Rough figures, taken from calculations and perturbed at random

compound & symmetry & case & theory & remark & result \\
\hline
monoclinic HfO2 & P21/c & Ti on Hf's site next to interstitial H & approximate HSE06 & - & complex binding energy (positive means attraction) for Ti_Hf^0 + H_i^1+ -> (Ti_Hf–H_i)^1+ 0.65 eV \\
C & Fd-3m & P on C's site next to a vacancy of C & approximate HSE06 & - & complex binding energy (positive means attraction) for P_C^1+ + V_C^0 -> (P_C–V_C)^1+ 3.68 eV \\
theta-alumina & - & V_Al–V_O pair & approximate HSE06 & v_Al(-3) may not be converged & complex binding energy (positive means attraction) for Fermi energy at mid-gap 4.76 eV \\
diamond cubic Si & Fd-3m & In on Si's site next to Sb on Si's site & approximate HSE06 & - & complex binding energy (positive means attraction) for neutral pair from neutral constituents 1.76 eV \\
zinc-blende GaSb & F-43m & vacancy of Ga next to a vacancy of Sb & approximate HSE06 & v_Sb can rearrange into a lower defect & complex binding energy (positive means attraction) for neutral pair from neutral constituents 2.32 eV \\
α-quartz silica & - & F_O–F_O pair & approximate HSE06 & - & complex binding energy (positive means attraction) for Fermi energy at the conduction band edge -0.73 eV \\
tetragonal strontium titanate & I4/mcm, tetragonal & Fe_Ti–V_O pair & approximate HSE06 & sensitive to the host's soft mode; the perfect host can distort, which the reference lacks & complex binding energy (positive means attraction) for Fe_Ti^1+ + V_O^2+ + h⁺ -> (Fe_Ti–V_O)^4+ -0.15 eV \\
hafnium silicate & I4_1/amd, tetragonal & N_O–P_Si pair & approximate HSE06 & N_O–P_Si(+5) may not be converged & complex binding energy (positive means attraction) for N_O^4+ + P_Si^1+ -> (N_O–P_Si)^5+ -0.97 eV \\